Estimates, from a fitted model

ML-estimated elastic constant C12 [gigapascals]
Fe-Mn compound Fe0.4Mn0.6 | 78
Ca2InB2NO9 | 62
erbium beryllium fluoride (ErBeF5) | 37.2
magnesium sulfide (MgS2) | 38.1
DyB2Co2C | 129
Ti-Hg compound Ti5Hg3 | 80
CaNiC2O6 | 85
lead nickel niobium oxide (PbNi0.15Nb0.85O3) | 72
BaNaF3 | 31.0
ZrTe0.1S0.9 | 83
tetragonal aluminum fluoride (AlF2) (P4_2/mnm) | 45.6
La2Se7Ti2 | 45.5
NaFeSnW2O10 | 91
rubidium silver bismuth bromide (Rb2AgBiBr6) | 18.4
hafnium yttrium oxide (Hf0.64Y0.36O1.909) | 106
tetragonal silver tin gallium sulfide (AgSn0.02Ga0.98S2) (I-42d) | 57
Ca2.97Mg0.03Fe1.96Al0.04Si3O12 | 89
cesium ruthenium chloride (Cs2RuCl6) | 8.1
cesium sodium rhodium chloride (Cs2NaRhCl6) | 13.1
Sr3Tl2Cl3F5 | 25.8
Co-Ni-Ag compound CoNiAg | 112
SeO | 13.1
cubic Tl-Pd compound Tl0.8Pd0.2 (Fd-3m) | 38.0
molybdenum gold antimonide (Mo2.55Au0.45Sb7) | 62